Surrogate-model predictions

ML-HSE predicts that the Ta_{Ce}–Ceᵢ center in ceria (cerium(IV) oxide) (remark: shallow levels aren't counted) has a (+3/+2) defect level below the bottom of the conduction band of 0.78 eV. ML-predicted HSE gives the C_{Al}–Sc_{Al} center in corundum (aluminium oxide) (remark: shallow levels aren't counted) a (0/-1) defect level below the bottom of the conduction band of 3.21 eV.